# Values estimated by a neural network for known or invented materials

formula, space group, functional, magnetization M [μB/atom]
niobium vanadium boride (NbVB), #109, ML-r²SCAN, 0.00